{"compound": "GaO9Ta3", "space_group": "Pnma", "method": "ML-DFT-r2SCAN", "hole mass [m_e]": 3.1}